Estimates for ideal, clean interfaces

formula; method; remark; result
Na(110) [Im-3m]/Hf3Ge2(100) [P4/mbm] stack; estimated r2SCAN+rVV10; -; work of separation per unit area 1.05 J m-2
Au(110) [Fm-3m]/Ti3AlC(100) [Pm-3m] stack; estimated r2SCAN+rVV10; -; work of separation per unit area 3.25 J m-2
R-3m PtCoO2(0001) on P4/nmm LaOBr(001); estimated r2SCAN+rVV10; this method failed a lab check: work of separation; work of separation per unit area 1.15 J m-2
Sr3Sn2O7(100) [Cmcm]/CdS(110) [F-43m] stack; estimated r2SCAN+rVV10; -; work of separation per unit area 0.61 J m-2
NdCd(110) [Pm-3m]/BaSiO3(001) [P212121] stack; estimated r2SCAN+rVV10; this method failed a lab check: work of separation; work of separation per unit area 0.95 J m-2
Pm-3m Ni3Si(100) on Cmcm AgCuS(010); estimated r2SCAN+rVV10; this method failed a lab check: work of separation; work of separation per unit area 3.13 J m-2
CoPt(001) [P4/mmm]/MoSi2(001) [I4/mmm] stack; estimated r2SCAN+rVV10; -; work of separation per unit area 4.4 J m-2
I4/mmm Li2CN2(100) on F-43m BN(110); estimated r2SCAN+rVV10; -; work of separation per unit area 0.86 J m-2
Na2S(111) [Fm-3m]/K2O(111) [Fm-3m] stack; estimated r2SCAN+rVV10; -; work of separation per unit area 0.71 J m-2
V(110)/WSi2(101) stack; estimated r2SCAN+rVV10; this method has passed no lab check, and failed one on pairs that react; interface separation energy 4.55 J m-2
RuO2(110) [P42/mnm]/NbRuSb(110) [F-43m] stack; estimated r2SCAN+rVV10; this method failed a lab check: work of separation; work of separation per unit area 2.72 J m-2
NbPd3(001) [I4/mmm]/Pa(110) [I4/mmm] stack; estimated r2SCAN+rVV10; -; work of separation per unit area 4.33 J m-2
PdHg(101) [P4/mmm]/Lu(0001) [P63/mmc] stack; estimated r2SCAN+rVV10; -; work of separation per unit area 3.21 J m-2
P-31m Ta2N(11-2-1) on P4/mmm CuAu(101); estimated r2SCAN+rVV10; -; work of separation per unit area 3.17 J m-2
Au(001)/Sb2O3(100) stack; estimated r2SCAN+rVV10; this method failed a lab check: a work of adhesion's change between two substrates; interface separation energy 0.62 J m-2
CoGa3(001) [P42/mnm]/KMgF3(100) [Pm-3m] stack; estimated r2SCAN+rVV10; this method failed a lab check: work of separation; work of separation per unit area 0.47 J m-2